Surrogate-model predictions

When WC(10-11)/Ca2Ge(001) is calculated with ML-r2SCAN+rVV10 (remark: this method failed a lab check: work of separation), the interfacial work of separation is 2.09 J m⁻².